Surrogate-model predictions

- monoclinic HfSe3(001)/orthorhombic BaPdS2(110) interface: ML-estimated r²SCAN+rVV10 work of separation 0.4 J/m²
- orthorhombic W2C(010)/bcc Li(100) interface: ML-estimated r²SCAN+rVV10 work of separation 3.01 J/m²
- I4/mmm In(110) on Fm-3m ZrB12(100): ML-estimated r²SCAN+rVV10 work of separation 2.04 J/m²
- fcc Co(110)/cubic InP(100) interface: ML-estimated r²SCAN+rVV10 (remark: this method failed a lab check: work of separation) work of separation 2.69 J/m²
- rock-salt TbN(100)/tetragonal AgYTe2(001) interface: ML-estimated r²SCAN+rVV10 work of separation 0.73 J/m²
- cubic NbRuSb(100)/orthorhombic Ba2PdF6(100) interface: ML-estimated r²SCAN+rVV10 work of separation 1.39 J/m²
- hexagonal V2AlC(0001)/cubic PbS(111) interface: ML-estimated r²SCAN+rVV10 (remark: this method failed a lab check: work of separation) work of separation 1.97 J/m²
- cubic AuZn(110)/M'-GdTaO4(010) interface: ML-estimated r²SCAN+rVV10 (remark: this method failed a lab check: work of separation) work of separation 0.99 J/m²
- monoclinic TiS3(001)/rhombohedral AlF3(01-12) interface: ML-estimated r²SCAN+rVV10 work of separation 0.19 J/m²
- Pm-3n Mo3Si(110) on Pm-3m Ti3AlN(100): ML-estimated r²SCAN+rVV10 work of separation 3.82 J/m²
- Im-3m Ta(100) on Pnma PtGe(011): ML-estimated r²SCAN+rVV10 work of separation 3.82 J/m²
- C40 NbGe2(0001)/orthorhombic Ca2Ge(100) interface: ML-estimated r²SCAN+rVV10 (remark: this method failed a lab check: work of separation) work of separation 1.52 J/m²
- L12 HfIr3(100)/tetragonal KGa3(112) interface: ML-estimated r²SCAN+rVV10 (remark: this method failed a lab check: work of separation) work of separation 3.7 J/m²
- Fm-3m Rh(111) on I4/mcm Ta5Ge3(110): ML-estimated r²SCAN+rVV10 work of separation 5.32 J/m²
- C(001) (diamond structure) with a CuZn(110) overlayer: ML-estimated r²SCAN+rVV10 (remark: this method failed its lab check) work of separation 2.87 J/m²
- cubic SrMg(110)/cubic AcH2(110) interface: ML-estimated r²SCAN+rVV10 work of separation 1.2 J/m²
- P6/mmm LaGa2(10-11) on P-3m1 MgAl2C2(0001): ML-estimated r²SCAN+rVV10 (remark: this method failed a lab check: work of separation) work of separation 1.46 J/m²
- R-3m PtCoO2(0001) on C2/m Nb6C5(11-1): ML-estimated r²SCAN+rVV10 work of separation 5.33 J/m²
- Cmcm HfSi2(010) on P-31c Ti3O(0001): ML-estimated r²SCAN+rVV10 work of separation 5.11 J/m²
- C15 YNi2(110)/Pu2C3-type Y2C3(110) interface: ML-estimated r²SCAN+rVV10 work of separation 2.85 J/m²
- monoclinic CoGe(110)/orthorhombic YGe(010) interface: ML-estimated r²SCAN+rVV10 work of separation 2.69 J/m²
- MAX-phase Ti2AlN(10-10)/orthorhombic MoP2(010) interface: ML-estimated r²SCAN+rVV10 work of separation 1.85 J/m²
- P42/mnm IrO2(110) on Pnma GaO2H(100): ML-estimated r²SCAN+rVV10 (remark: this method failed a lab check: work of separation) work of separation 1.1 J/m²
- tetragonal HfO2(100)/cubic ScNiBi(110) interface: ML-estimated r²SCAN+rVV10 work of separation 1.79 J/m²